Surrogate-model predictions

crystal; method; remark; work of separation [J/m²]
cubic HfN(100) on hexagonal Hf(0001); ML-estimated r²SCAN+rVV10; -; 2.97
tetragonal Ni3P(110) on cubic LaZn(110); ML-estimated r²SCAN+rVV10; -; 2.71
bcc V(110) on half-Heusler LiZnP(110); ML-estimated r²SCAN+rVV10; this method failed a lab check: work of separation; 3.11
cubic TaN(100) on TiO2(100) [P4_2/mnm]; ML-estimated r²SCAN+rVV10; this method failed a lab check: work of separation; 1.98
CsCl-type YbIn(111) on cubic TiIr3(111); ML-estimated r²SCAN+rVV10; -; 3.39
Pnma Pd3B(001) on P2/c YTaO4(001); ML-estimated r²SCAN+rVV10; this method failed a lab check: work of separation; 1.05
orthorhombic Mo2C(101) on hexagonal PdTe(0001); ML-estimated r²SCAN+rVV10; -; 3.08
I4/mmm TiGa3(001) on I4/mmm Sr2TiO4(001); ML-estimated r²SCAN+rVV10; this method failed a lab check: work of separation; 2.09
Ca(111) bonded to YF3(111); ML-estimated r²SCAN+rVV10; this method failed a lab check: a work of adhesion's change between two substrates; 0.93
tetragonal InGaP2(100) [zincblende (110)] on α-Ge3N4(10-10); ML-estimated r²SCAN+rVV10; -; 2.07
Y(0001) bonded to α-cristobalite-structured SiO2(101); ML-estimated r²SCAN+rVV10; this method failed a lab check: a work of adhesion's change between two substrates; 0.92
orthorhombic TlI(001) on trigonal SrMg2As2(0001); ML-estimated r²SCAN+rVV10; -; 0.48